compound, space group, system, method, remark, result
C2/m As2Te3(001) on C2/c ZrMo2O8(20-1), -, -, ML-r²SCAN+rVV10 with HSE06 band edges, -, valence band discontinuity ΔE_v (positive if higher in As₂Te₃) 3.81 eV
BMoO₄I, "Pca2₁, orthorhombic", -, ML-r²SCAN+D4, -, B_0 30.3 GPa
silver containing dissolved hydrogen at 500 kelvin, -, -, ML-r²SCAN, -, grain boundary segregation free energy 0.00 eV
melt-quenched amorphous Ga₂O₃/In₂O₃-doped ZnO (10.1 mol% Ga₂O₃ and 2.2 mol% In₂O₃), -, -, ML-r²SCAN+rVV10, a learned potential made the glass, elastic modulus (E) 92 GPa
amorphous SiO2/HfO2 with an oxide layer of 75% La and 25% Li, -, -, ML-r²SCAN, a learned potential made the glass; this method failed a lab check; the HfO2 is largely crystalline, V_t shift -0.745 V
BaMnO2Se, Cmcm, -, an ML model of an optimally tuned hybrid, -, predicted band-gap energy 2.22 eV
NaLi₂VS₄, "P2₁/c, monoclinic", "(010) face, from the bulk band edges", ML-HSE, -, IP 6.55 eV
TiFeRhTl, "C2/c, monoclinic", -, ML-r²SCAN, without LO-TO splitting, ω_max(Γ) 245 cm-1
BeCs₅Sb₂, "P-4m2, tetragonal", -, ML-r²SCAN, -, modulus of rigidity (G) 4.90 GPa
CsBiBe₂Br₈, "P2₁/c, monoclinic", -, ML-r²SCAN+rVV10, -, enthalpy of formation -1.21 eV atom⁻¹
PbS bilayer, -, -, ML-r²SCAN+rVV10, this method failed a lab check, interlayer separation energy 0.388 J m⁻²
W(110) (Im-3m)/ZnSiN₂(100) (Pna2₁), -, -, ML-r²SCAN+rVV10 with HSE06 band edges, this method failed a lab check, n-type barrier height 2.12 eV
film of ThOS(001) (P4/nmm) on ZrCoBi(110) (F-43m), -, -, ML-r²SCAN+rVV10 with HSE06 band edges, -, valence band discontinuity ΔE_v (positive if higher in ThOS) -1.52 eV
RbGaF4, P21/m, -, ML-r²SCAN+rVV10, -, modulus of rigidity (G) 22.4 GPa
"film of SrMoO₄(001) (I4₁/a) on SrTiO₃(110) (Pm-3m), coincidence cell 3", -, -, ML-r²SCAN+rVV10 with HSE06 band edges, -, valence band discontinuity ΔE_v (positive if higher in SrMoO₄) -1.35 eV
Na₃Sc₂AlTe₄Se₂, "C2/c, monoclinic", -, ML-r²SCAN+rVV10, -, average electron effective mass 0.84 m_0
Ge₃SeS₂, "P2₁/m, monoclinic", -, ML-r²SCAN and r²SCAN+rVV10, -, static dielectric constant κ 24.9
NaAuI₃, "I4/mmm, tetragonal", (310) face, ML-r²SCAN+rVV10, -, surface formation energy 0.21 J m⁻²
Mg₂Pd₂Al, "Immm, orthorhombic", -, ML-r²SCAN, -, modulus of rigidity (G) 36.9 GPa
ordered Mg₀.₈Hg₀.₂Se, "R3m, rhombohedral", (01-15) face, ML-r²SCAN+rVV10, -, surface formation energy 0.61 J m⁻²
BeCdSi2P4, I-4, "Li on Be's site, in the growth that favours it most", ML-r²SCAN with HSE06 band edges, further charges may be stable, formation energy ΔE_f with the Fermi level at the center of the bandgap 0.33 eV
melt-quenched amorphous ZnO-Nb₂O₅-HfO₂ (molar ratio 65.9:11.7:22.3), -, -, ML-r²SCAN, a learned potential made the glass, low-frequency dielectric constant 18.0
Y₂TaRu₅Si₂, "P4/mbm, tetragonal", -, ML-r²SCAN, -, B_0 198 GPa
CaYNiTaO6, P21, -, ML-r²SCAN+U, -, enthalpy of formation -3.14 eV atom⁻¹
Fe₃Pd, "P4/mmm, tetragonal", -, ML-r²SCAN, -, resistivity ρ at 300 K 5.5 micro-ohm cm
Lu₃CoO₆, "R-3, rhombohedral", (0001) face, ML-GGA-PBEsol, -, surface formation energy 1.56 J m⁻²
Bi₆RuPd₅, "Cmmm, orthorhombic", -, ML-r²SCAN, -, modulus of rigidity (G) 22.1 GPa
AuGaSiO₅, "Pnnm, orthorhombic", "Ga–Si antisite pair, charge: 0", ML-r²SCAN, -, defect formation energy E_form of a closely spaced antisite pair 1.22 eV
Pd₃P on GaAs(100), -, -, ML-r²SCAN, -, interfacial energy 0.64 J m⁻²
BaDy₂GeO₅, "Pnnm, orthorhombic", -, ML-r²SCAN, -, average electron effective mass 1.01 m_0
CsHfTe₂, "P6₃/mmc, hexagonal", -, ML-r²SCAN, -, B_0 39.1 GPa
NaGeSb, "P6₃mc, hexagonal", -, ML-r²SCAN, -, modulus of rigidity (G) 19.0 GPa